Neural-network predictions for real and hypothetical materials:

[ML-DFT-r2SCAN] (110)-oriented Mg₂Cu₆Na₄Sb₄S₁₃ surface (space group I-42m, #121): specific surface energy = 0.38 J/m^2